Machine-learning estimates, not calculations

Ru₅Si₃(110)/Cr₃C₂(001) by ML-predicted r2SCAN+rVV10 => work per unit area to separate the interface into two free surfaces 5.01 J/m2
P63/mmc CaIn2P2(0001) on I222 Ag2BaSnS4(010) by ML-predicted r2SCAN+rVV10 => work per unit area to separate the interface into two free surfaces 1.21 J/m2